- triclinic Ca3Co4V6O24(01-2) surface (space group P-1), from the bulk band edges: ML-HSE06 valence band maximum below the vacuum level 8.27 eV